Estimated by a model fitted to DFT

Calculations on P63/mmc Co(0001) on P-3m1 ZrS2(0001) with surrogate r2SCAN+rVV10 (remark: this method failed a lab check: work of separation) yield a work of separation of 1.27 J/m². With surrogate r2SCAN+rVV10, we obtain for MoN (101̄0) on top of V₃B₂ (201) a work of separation of 4.72 J/m². Calculations on RuAl (110) on top of ScNi₂ (110) with surrogate r2SCAN+rVV10 yield a work of separation of 4.26 J/m². With surrogate r2SCAN+rVV10, we obtain for Y (0001) deposited on VSi-terminated V₃Si (001) (remark: this method has passed no lab check, and failed one on pairs that react) a work of separation of 3.31 J/m². With surrogate r2SCAN+rVV10, we obtain for Fm-3m LaSe(100) on 6H SiC(10-10) (remark: this method failed a lab check: work of separation) a work of separation of 2.52 J/m². With surrogate r2SCAN+rVV10, we obtain for HfS₂ (0001) on top of YVO₄ (100) a work of separation of 0.34 J/m². Calculations on Nb (110) on top of NiSb₂ (010) with surrogate r2SCAN+rVV10 yield a work of separation of 2.48 J/m². With surrogate r2SCAN+rVV10, we obtain for BaS (100) on top of ZrS₂ (0001) a work of separation of 0.42 J/m². With surrogate r2SCAN+rVV10, we obtain for YB₁₂ (111) on top of LiO (0001) (remark: this method failed a lab check: work of separation) a work of separation of 1.11 J/m². Calculations on NbIr (101) on top of Nb₅Si₃ (101) with surrogate r2SCAN+rVV10 yield a work of separation of 4.6 J/m². With surrogate r2SCAN+rVV10, we obtain for P-421c Pd4Se(001) on Fm-3m LaN(100) (remark: this method failed a lab check: work of separation) a work of separation of 2.89 J/m². Calculations on YbHg (110) on top of TiO₂ (101) (I4₁/amd) with surrogate r2SCAN+rVV10 (remark: this method failed a lab check: work of separation) yield a work of separation of 1.86 J/m². Calculations on Mg (0001) on top of YSi (010) with surrogate r2SCAN+rVV10 yield a work of separation of 1.32 J/m². Calculations on P21/m Ta2Se3(10-1) on P63/m Nb3Se4(10-10) with surrogate r2SCAN+rVV10 yield a work of separation of 1.46 J/m². Calculations on Pd₇Se₂ (101̄) on top of Mo₂B (101) with surrogate r2SCAN+rVV10 yield a work of separation of 4.19 J/m². Calculations on As₂Te₃ (100) on top of RbHoS₂ (101̄1) with surrogate r2SCAN+rVV10 yield a work of separation of 0.28 J/m². Calculations on Pnnm PtO2(100) on P4/nmm SrHCl(001) with surrogate r2SCAN+rVV10 yield a work of separation of 0.56 J/m². With surrogate r2SCAN+rVV10, we obtain for Cu₃Au (111) deposited on BiOCl (001) (remark: this method failed a lab check: a work of adhesion's change between two substrates) a work of separation of 0.51 J/m². With surrogate r2SCAN+rVV10, we obtain for P-3m1 TiTe2(0001) on Fm-3m Al(111) a work of separation of 0.61 J/m². With surrogate r2SCAN+rVV10, we obtain for Cu (100) on top of InP (100) (remark: this method failed a lab check: work of separation) a work of separation of 2.58 J/m². With surrogate r2SCAN+rVV10, we obtain for Ta (110) on top of KH (110) (remark: this method failed a lab check: work of separation) a work of separation of 1.12 J/m². Calculations on Sc (0001) deposited on polar orthorhombic hafnia-structured HfO₂ (100) with surrogate r2SCAN+rVV10 (remark: this method failed a lab check: a work of adhesion's change between two substrates) yield a work of separation of 2.44 J/m². With surrogate r2SCAN+rVV10, we obtain for ScNi₂ (110) on top of KErTe₂ (101̄4) (remark: this method failed a lab check: work of separation) a work of separation of 1.55 J/m². With surrogate r2SCAN+rVV10, we obtain for WC (101̄1) on top of tetragonal YSi₂ (103) a work of separation of 3.33 J/m².